Surrogate-model predictions

With estimated r²SCAN+rVV10, we obtain for face-centered cubic silver(100)/tetragonal titanium diantimonide (110) a work of separation W_sep of 1.71 J m-2.
Calculations on P43212 Cu2S(100) on P21/m Bi2In4S9(001) with estimated r²SCAN+rVV10 yield a work of separation W_sep of 0.72 J m-2.